Compound; Theory; Remark; p-type Schottky barrier height [eV]
Re on GaN(000-1); ML-r²SCAN with HSE06 band edges; this method failed a lab check; 2.26